Learned estimates of DFT results for real and hypothetical materials

trigonal NiCuMn2Te2S2 (P31m, no. 157) by ML-DFT (r2SCAN) → maximum on-site magnetic moment 4.1 μB
V2SiO6 (Pnma) by ML-r²SCAN+U → maximum on-site magnetic moment 0.76 μB
orthorhombic MnMg5SiO8 (Immm, no. 71) by ML-hybrid DFT (HSE06) → maximum on-site magnetic moment 4.2 μB
orthorhombic Eu2Mg5O8 (Cmmm, no. 65) by ML-hybrid DFT (HSE06) → maximum on-site magnetic moment 6.1 μB
cubic CoSe2 (cobalt diselenide) (Pa-3, no. 205) by ML-DFT (r2SCAN) → maximum on-site magnetic moment 1.22 μB
trigonal V2CsClO7 (P31c, no. 159) by ML-DFT (r2SCAN) → maximum on-site magnetic moment 0.54 μB
cubic CaCu2O4 (Fd-3m, no. 227) by ML-DFT (r2SCAN) → maximum on-site magnetic moment 0.97 μB
orthorhombic ZnCo2BaB4 (Cmmm, no. 65) by ML-DFT (r2SCAN) → maximum on-site magnetic moment 1.05 μB
cubic PdRuBa2O6 (Fm-3m, no. 225) by ML-DFT (r2SCAN) → maximum on-site magnetic moment 1.27 μB
MnRuAl2 (I4/mmm) by ML-DFT (PBEsol) → maximum on-site magnetic moment 2.51 μB
orthorhombic MnCaO2 (Pnma, no. 62) by ML-r²SCAN+U → maximum on-site magnetic moment 4.1 μB
rhombohedral Pt4Ni7Ga2Mn (R3, no. 146) by ML-DFT (r2SCAN) → maximum on-site magnetic moment 3.83 μB
cubic ScCoI (F-43m, no. 216) by ML-DFT (r2SCAN) → maximum on-site magnetic moment 0.74 μB
Ba2NiGe2 (P21/m) by ML-DFT (r2SCAN) → maximum on-site magnetic moment 0.203 μB
hexagonal Rh4CrS8 (P6_3/mmc, no. 194) by ML-DFT (r2SCAN) → maximum on-site magnetic moment 2.65 μB
hexagonal MnSrO2 (P6_3mc, no. 186) by ML-DFT (r2SCAN) → maximum on-site magnetic moment 3.83 μB
trigonal Tc9Mn2B3N5 (P3m1, no. 156) by ML-DFT (r2SCAN) → maximum on-site magnetic moment 3.39 μB
rhombohedral RhFe3Ba2O8 (R-3m, no. 166) by ML-r²SCAN+U → maximum on-site magnetic moment 3.88 μB
monoclinic FeTiB2O6 (C2/m, no. 12) by ML-r²SCAN+U → maximum on-site magnetic moment 3.54 μB
orthorhombic Cu2AuSr2 (Immm, no. 71) by ML-r²SCAN+rVV10 → maximum on-site magnetic moment 0.072 μB
monoclinic Hf3Fe7O15 (Cc, no. 9) by ML-r²SCAN+U → maximum on-site magnetic moment 3.9 μB
Sr2MnOS3 (P21) by ML-DFT (r2SCAN) → maximum on-site magnetic moment 2.98 μB
Na4MnNbU2Ta12 (P1) by ML-DFT (r2SCAN) → maximum on-site magnetic moment 3.21 μB
hexagonal Rb2LiFeAs2S8 (P-6m2, no. 187) by ML-r²SCAN+U → maximum on-site magnetic moment 3.78 μB
orthorhombic TiCu2Ce6O16 (Fddd, no. 70) by ML-r²SCAN+U → maximum on-site magnetic moment 0.69 μB
orthorhombic InRu2Er2 (Immm, no. 71) by ML-DFT (r2SCAN) (remark: 4f moments left out) → maximum on-site magnetic moment 0.309 μB
hexagonal MoBS3 (P6_322, no. 182) by ML-r²SCAN+U → maximum on-site magnetic moment 0.97 μB
triclinic MoIr2S7 (P-1, no. 2) by ML-r²SCAN+rVV10 → maximum on-site magnetic moment 0.42 μB
trigonal Ta2NiSr3O9 (P-3c1, no. 165) by ML-DFT (r2SCAN) → maximum on-site magnetic moment 1.66 μB
monoclinic NiAlO5Sb (C2/c, no. 15) by ML-r²SCAN+U → maximum on-site magnetic moment 1.70 μB
tetragonal KCuF3 (potassium trifluorocuprate(II)) (I4/mcm, no. 140) by ML-r²SCAN+U → maximum on-site magnetic moment 0.77 μB
monoclinic Pt3Al2Mn (C2/m, no. 12) by ML-DFT (r2SCAN) → maximum on-site magnetic moment 4.1 μB